# A fitted model's guesses for known or invented materials (not simulated directly)

[ML-DFT (r2SCAN)] monoclinic BaCd2Sr (Pc) (remark: without LO-TO splitting): highest zone-center phonon frequency = 116 cm-1
[ML-r2SCAN+U] trigonal Cr3LiNa2O6 (P-3m1) (remark: without LO-TO splitting): highest zone-center phonon frequency = 637 cm-1
[ML-DFT (r2SCAN)] GeSi2Se6 (P-4n2) (remark: without LO-TO splitting): highest zone-center phonon frequency = 471 cm-1
[ML-DFT (r2SCAN)] monoclinic Ge10LaMn3Ti10 (C2/m) (remark: without LO-TO splitting): highest zone-center phonon frequency = 337 cm-1
[ML-r2SCAN+U] Cs2KOsO6 (P-421m) (remark: without LO-TO splitting): highest zone-center phonon frequency = 895 cm-1
[ML-DFT (r2SCAN)] tetragonal Mg3Mn9O16 (P-4m2) (remark: without LO-TO splitting): highest zone-center phonon frequency = 663 cm-1
[ML-DFT (r2SCAN)] Sr4BaAu2O8 (I4/mmm) (remark: without LO-TO splitting): highest zone-center phonon frequency = 583 cm-1
[ML-DFT (r2SCAN)] CaZn2Br6 (P-31m) (remark: without LO-TO splitting): highest zone-center phonon frequency = 225 cm-1
[ML-r2SCAN+U] La4CoAl3O12 (P-1) (remark: without LO-TO splitting): highest zone-center phonon frequency = 771 cm-1
[ML-DFT (r2SCAN)] cubic GeSe6Si4 (F-43m) (remark: without LO-TO splitting): highest zone-center phonon frequency = 460 cm-1
[ML-r2SCANh] tetragonal O12RaSr3Zr4 (P4/mmm) (remark: without LO-TO splitting): highest zone-center phonon frequency = 811 cm-1
[ML-r2SCAN+rVV10] LiMgZn3In7HgTe12 (I41/a) (remark: without LO-TO splitting): highest zone-center phonon frequency = 266 cm-1
[ML-DFT (r2SCAN)] monoclinic AlCF5O3Sr2 (P2_1/c) (remark: without LO-TO splitting): highest zone-center phonon frequency = 1577 cm-1
[ML-DFT (r2SCAN)] Zr3Zn5Pt3O17 (I-4m2) (remark: without LO-TO splitting): highest zone-center phonon frequency = 726 cm-1
[ML-r2SCANh] ZnInAsS (Pca21) (remark: without LO-TO splitting): highest zone-center phonon frequency = 296 cm-1
[ML-r2SCAN+U] BiNi2O2(PO4) (Cmcm) (remark: without LO-TO splitting): highest zone-center phonon frequency = 1116 cm-1
[ML-DFT (r2SCAN)] monoclinic In5Lu6MnO18 (Cm) (remark: without LO-TO splitting): highest zone-center phonon frequency = 662 cm-1
[ML-hybrid DFT (HSE06)] CaS2(BO3)2 (R-3) (remark: without LO-TO splitting): highest zone-center phonon frequency = 1509 cm-1
[ML-r2SCAN+D4] monoclinic CaO6PrSbSr (P2_1/c) (remark: without LO-TO splitting): highest zone-center phonon frequency = 698 cm-1
[ML-HSEsol] trigonal Cd4MgSe5 (P-3m1) (remark: without LO-TO splitting): highest zone-center phonon frequency = 255 cm-1
[ML-DFT (r2SCAN)] orthorhombic Mo15W (Cmmm) (remark: without LO-TO splitting): highest zone-center phonon frequency = 275 cm-1
[ML-r2SCAN+U] rhombohedral F6NiSn (R-3) (remark: without LO-TO splitting): highest zone-center phonon frequency = 611 cm-1
[ML-r2SCAN+rVV10] hexagonal MoSe6Si2 (P-6m2) (remark: without LO-TO splitting): highest zone-center phonon frequency = 521 cm-1
[ML-DFT (r2SCAN)] rhombohedral CrCu6MnSe8 (R3c) (remark: without LO-TO splitting): highest zone-center phonon frequency = 314 cm-1